Crystal, Functional, Remark, Static dielectric constant
a-Y0.47Si0.45B0.08O0.81N0.61, ML-r²SCAN, a learned potential made the glass, 13.5